Estimated by a model fitted to DFT

- Im-3m Li(110) on Pnma Cr3C(001): ML-r2SCAN+rVV10 ideal work of separation 2.3 J m-2
- orthorhombic Ca2Sn(100)/rock-salt HoN(100) interface: ML-r2SCAN+rVV10 ideal work of separation 1 J m-2